Estimates, from a fitted model

For each compound: ML-estimated band gap E_g [eV]; ML-estimated highest phonon frequency [cm⁻¹]; ML-estimated formation enthalpy [eV/atom]
Cu₂HgGeO₃Se is 1.20 649 -0.9
Zr₀.₀₅Ti₀.₉₅O₂ is 3.19 830 -3.3
Ba₃Al₆FeTe₁₂S is 1.63 401 -1.0
PrErCl₆ is 6.03 282 -2.7
RbGaTe₂ is 1.70 226 -0.8
GeBi₄O₇ (P3̄m1) is 2.74 698 -1.4
Zn0.98Cd0.02Te is 2.25 186 -0.60
Rb₂.₉K₀.₁NaW₂O₈ is 5.49 938 -2.3
CsIn0.94Ga0.06Sn2Se6 is 1.92 267 -0.70
RbZn(BO2)3 is 5.32 1524 -2.5
Mn2NCl is 2.76 526 -0.9
Na2Al2SnS6 (Fdd2) is 3.03 494 -1.2
Ba₅(ScO₃)₃F is 4.65 661 -3.5
BaZrS0.25Se2.75 is 1.26 313 -1.9
Ta₂O₂(Se₂O₅)(SeO₃)₂ is 4.42 983 -1.7
LaP₀.₃As₁.₇ is 0.55 309 -1.2
HoFe₀.₆₇Cr₀.₃₃O₃ is 1.90 680 -3.0
SrAg₂GeTe₄ is 0.83 219 -0.55
CsZnBiSe₃ is 1.45 231 -0.8
Cs₂Ni₀.₂₅Co₀.₇₅Se₂ is 1.78 300 -1.0
Tb2Hf2Mo7O28 is 3.17 996 -2.5
Zn₀.₉₅Be₀.₀₅O is 3.38 636 -1.9
La0.98Ce0.02P3O9 is 7.99 1268 -2.9
LiTb₂Ag₃Te₅ is 1.08 221 -0.9